Pb₂VO₆ (#136), at 300 K
functional: ML-r2SCAN+U
lattice thermal conductivity κ_pure of isotopically pure material: 7 W m⁻¹ K⁻¹

amorphous Ge25S5Se66Te4
functional: ML-r2SCAN+rVV10
remark: a learned potential made the glass
Young's modulus: 13 GPa

Ga₄Sb₃P (#121), Taᵢ defect
functional: an ML model of the study of a defect (r2SCAN+rVV10, against HSE06's band edges)
remark: further charges may be stable
defect formation enthalpy at mid-gap E_F under the growth conditions most favourable to the defect: 4.0 eV

NaCl-type cerium phosphide(100) surface
functional: ML-r2SCAN+rVV10
work function: 3.2 eV